Estimates for ideal, clean interfaces

| Formula | Functional | Remark | Result |
|---|---|---|---|
| Pm-3m LuMg(111) on Fm-3m La(100) | ML-r2SCAN+rVV10 | - | work per unit area to separate the interface into two free surfaces 1.84 J m⁻² |
| InGaO₃(0001) (P6₃/mmc)/potassium hexachloropalladate(IV) (111) (Fm-3m) interface | ML-r2SCAN+rVV10 | - | work per unit area to separate the interface into two free surfaces 0.42 J m⁻² |
| tungsten(100) (Im-3m)/Mn₃Ga(001) (I4/mmm) interface | ML-r2SCAN+rVV10 | - | work per unit area to separate the interface into two free surfaces 4.66 J m⁻² |
| calcium(111) (Fm-3m)/diplatinum silicide (101) (I4/mmm) interface | ML-r2SCAN+rVV10 | - | work per unit area to separate the interface into two free surfaces 3.22 J m⁻² |
| R32 Ni3S2(10-11) on P-4m2 Si3Ge(210) [diamond structure (310)] | ML-r2SCAN+rVV10 | this method failed a lab check: work of separation | work per unit area to separate the interface into two free surfaces 1.46 J m⁻² |
| zirconium trialuminide (001) (I4/mmm)/CuAu₃(100) (Pm-3m) interface | ML-r2SCAN+rVV10 | - | work per unit area to separate the interface into two free surfaces 3.81 J m⁻² |
| LaNi₂(111) (Fd-3m)/yttrium orthoaluminate (110) (Pnma) interface | ML-r2SCAN+rVV10 | this method failed a lab check: work of separation | work per unit area to separate the interface into two free surfaces 2.1 J m⁻² |
| CoPt(001) (P4/mmm)/nickel(II) sulfide (02-21) (R3m) interface | ML-r2SCAN+rVV10 | - | work per unit area to separate the interface into two free surfaces 3.19 J m⁻² |
| molybdenum disulfide (0001) (R3m)/aluminum nitride (11-20) (P6₃mc) interface | ML-r2SCAN+rVV10 | - | work per unit area to separate the interface into two free surfaces 0.42 J m⁻² |
| ruthenium(10-11) (P6₃/mmc)/LuRh₂(100) (Fd-3m) interface | ML-r2SCAN+rVV10 | - | work per unit area to separate the interface into two free surfaces 4.33 J m⁻² |
| bismuth(0001) (R-3m)/boron phosphide (110) (F-43m) interface | ML-r2SCAN+rVV10 | this method failed a lab check: work of separation | work per unit area to separate the interface into two free surfaces 0.49 J m⁻² |
| SrMg(100) (Pm-3m)/HfIr₃(100) (Pm-3m) interface | ML-r2SCAN+rVV10 | - | work per unit area to separate the interface into two free surfaces 3.81 J m⁻² |
| vanadium pentoxide (001) (P2₁/m)/lanthanum yttrium oxide (001) (Pnma) interface | ML-r2SCAN+rVV10 | - | work per unit area to separate the interface into two free surfaces 1.04 J m⁻² |
| Cmcm Hf3AlN(010) on P63/mmc ScAl3C3(0001) | ML-r2SCAN+rVV10 | this method failed a lab check: work of separation | work per unit area to separate the interface into two free surfaces 2.35 J m⁻² |
| tantalum phosphide (101) (I4₁md)/ScNiSb(110) (F-43m) interface | ML-r2SCAN+rVV10 | this method failed a lab check: work of separation | work per unit area to separate the interface into two free surfaces 2.79 J m⁻² |
| Fm-3m YH2(111) on P21/m HfTe3(001) | ML-r2SCAN+rVV10 | - | work per unit area to separate the interface into two free surfaces 1.17 J m⁻² |
| ThNi₂(10-11) (P6/mmm)/zinc monoarsenide (010) (Pbca) interface | ML-r2SCAN+rVV10 | this method failed a lab check: work of separation | work per unit area to separate the interface into two free surfaces 1.99 J m⁻² |
| yttrium dihydride (111) (Fm-3m)/barium hydride chloride (001) (P4/nmm) interface | ML-r2SCAN+rVV10 | this method failed a lab check: work of separation | work per unit area to separate the interface into two free surfaces 0.32 J m⁻² |
| Fm-3m Co(110) on P2/c ZnWO4(010) | ML-r2SCAN+rVV10 | this method failed a lab check: work of separation | work per unit area to separate the interface into two free surfaces 1.25 J m⁻² |
| Pm-3m NbIr3(100) on P42/mnm IrO2(110) | ML-r2SCAN+rVV10 | - | work per unit area to separate the interface into two free surfaces 4.1 J m⁻² |
| lanthanum oxysulfide (0001) (P-3m1)/cuprous chromite (1-102) (R-3m) interface | ML-r2SCAN+rVV10 | - | work per unit area to separate the interface into two free surfaces 1.24 J m⁻² |
| Fm-3m YSe(100) on Pm-3m LaZn(110) | ML-r2SCAN+rVV10 | - | work per unit area to separate the interface into two free surfaces 1.08 J m⁻² |
| P21212 Pd7Se4(100) on Fm-3m Ag(111) | ML-r2SCAN+rVV10 | - | work per unit area to separate the interface into two free surfaces 1.86 J m⁻² |
| potassium tetrachloropalladate(II) (001) (P4/mmm)/calcium peroxide (001) (I4/mmm) interface | ML-r2SCAN+rVV10 | - | work per unit area to separate the interface into two free surfaces 0.21 J m⁻² |
| sodium(100) (Im-3m)/scandium monogermanide (010) (Cmcm) interface | ML-r2SCAN+rVV10 | - | work per unit area to separate the interface into two free surfaces 0.65 J m⁻² |
| YGe₃(021) (Cmcm)/molybdenum(111) (Im-3m) interface | ML-r2SCAN+rVV10 | - | work per unit area to separate the interface into two free surfaces 3.6 J m⁻² |
| Fm-3m Ir(100) on I4/mcm W5Si3(100) | ML-r2SCAN+rVV10 | - | work per unit area to separate the interface into two free surfaces 4.29 J m⁻² |
| potassium telluride (111) (Fm-3m)/lead sulfide (100) (Fm-3m) interface | ML-r2SCAN+rVV10 | - | work per unit area to separate the interface into two free surfaces 0.31 J m⁻² |
| nickel disilicide (111) (Fm-3m)/lanthanum tristannide (111) (Pm-3m) interface | ML-r2SCAN+rVV10 | - | work per unit area to separate the interface into two free surfaces 1.7 J m⁻² |
| Fm-3m Ag(100) on P63mc Ru7B3(10-10) | ML-r2SCAN+rVV10 | - | work per unit area to separate the interface into two free surfaces 2.81 J m⁻² |
| ZrRu(100) (Pm-3m)/lanthanum oxide (0001) (P-3m1) interface | ML-r2SCAN+rVV10 | this method failed a lab check: work of separation | work per unit area to separate the interface into two free surfaces 2.04 J m⁻² |
| beryllium(0001) coating on disilicon dinitride oxide (110) | ML-r2SCAN+rVV10 | this method failed its lab check | reversible work per unit area to separate the interface into two free surfaces 1.62 J m⁻² |